Approximate values from a learned model for possibly hypothetical materials:

| Formula | Space group | Theory | Predicted VBM–CBM gap [eV] |
|---|---|---|---|
| NaCaB3P4 | C2 | ML-r²SCAN+rVV10 | 0.74 |
| Sc4AsP3O16 | Pm-3m | ML-r2SCAN meta-GGA | 3.53 |